Learned estimates of DFT results for materials that may not exist (not first-principles results).

## amorphous HfO₂ with a Zn overlayer
ML-r²SCAN results
remark: a learned potential made the glass; this method failed a lab check
effective work function: 3.85 eV

## amorphous ZrO₂ with a GaY overlayer
ML-r²SCAN results
remark: a learned potential made the glass; this method failed a lab check
effective work function: 3.57 eV

## largely disordered TiZn on amorphous ZrO2
ML-r²SCAN results
remark: a learned potential made the glass; this method failed a lab check
effective work function: 3.73 eV

## amorphous ZrO₂ with an Ir₃Ca overlayer
ML-r²SCAN results
remark: a learned potential made the glass; this method failed a lab check
effective work function: 3.83 eV

## amorphous ZrO₂ with a largely disordered LaMg overlayer
ML-r²SCAN results
remark: a learned potential made the glass; this method failed a lab check
effective work function: 3.50 eV

## amorphous ZrO₂ with a Be₃Cd overlayer, with 7 interfacial O atoms per nm²
ML-r²SCAN results
remark: a learned potential made the glass; this method failed a lab check
effective work function: 3.69 eV

## amorphous ZrO₂ with a Ta₃Ir overlayer
ML-r²SCAN results
remark: a learned potential made the glass; this method failed a lab check
effective work function: 3.95 eV

## amorphous ZrO₂ with a BeHf overlayer, with 2 interfacial O atoms per nm²
ML-r²SCAN results
remark: a learned potential made the glass; this method failed a lab check
effective work function: 3.60 eV

## Al3Ir on amorphous HfO2
ML-r²SCAN results
remark: a learned potential made the glass; this method failed a lab check
effective work function: 3.48 eV

## amorphous Al₂O₃ with a crystalline CrTa overlayer, with 7 interfacial O atoms per nm²
ML-r²SCAN results
remark: a learned potential made the glass; this method failed a lab check
effective work function: 4.51 eV

## amorphous Al₂O₃ with a crystalline Ga₃Ti overlayer
ML-r²SCAN results
remark: a learned potential made the glass; this method failed a lab check
effective work function: 4.10 eV

## amorphous ZrO₂ with a Lu₃Ni overlayer, with 4.5 interfacial O atoms per nm²
ML-r²SCAN results
remark: a learned potential made the glass; this method failed a lab check
effective work function: 3.48 eV

## HfLa on amorphous Al2O3 with 4.5 O/nm² between them
ML-r²SCAN results
remark: a learned potential made the glass; this method failed a lab check
effective work function: 3.20 eV

## amorphous SiO₂ with a PtMo overlayer
ML-r²SCAN results
remark: a learned potential made the glass; this method failed a lab check
effective work function: 4.56 eV

## Tl3Pt on amorphous ZrO2
ML-r²SCAN results
remark: a learned potential made the glass; this method failed a lab check
effective work function: 3.93 eV

## amorphous ZrO₂ with a largely disordered Ni₃Cr overlayer
ML-r²SCAN results
remark: a learned potential made the glass; this method failed a lab check
effective work function: 4.26 eV

## amorphous Al₂O₃ with a Si₃Ca overlayer, with 2 interfacial O atoms per nm²
ML-r²SCAN results
remark: a learned potential made the glass; this method failed a lab check
effective work function: 3.55 eV

## amorphous Al₂O₃ with an AlGa overlayer
ML-r²SCAN results
remark: a learned potential made the glass; this method failed a lab check
effective work function: 3.78 eV

## amorphous SiO₂ with a largely disordered Hf₃Be overlayer
ML-r²SCAN results
remark: a learned potential made the glass; this method failed a lab check
effective work function: 3.58 eV

## amorphous ZrO₂ with a crystalline Al₃Ta overlayer
ML-r²SCAN results
remark: a learned potential made the glass; this method failed a lab check
effective work function: 3.67 eV

## AuOs on amorphous Al2O3
ML-r²SCAN results
remark: a learned potential made the glass; this method failed a lab check
effective work function: 4.77 eV

## amorphous Al₂O₃ with a Zr₃Ru overlayer, with 7 interfacial O atoms per nm²
ML-r²SCAN results
remark: a learned potential made the glass; this method failed a lab check
effective work function: 3.51 eV

## NbSc on amorphous Al2O3
ML-r²SCAN results
remark: a learned potential made the glass; this method failed a lab check
effective work function: 3.49 eV

## amorphous ZrO₂ with a crystalline Si₃Rh overlayer
ML-r²SCAN results
remark: a learned potential made the glass; this method failed a lab check
effective work function: 3.82 eV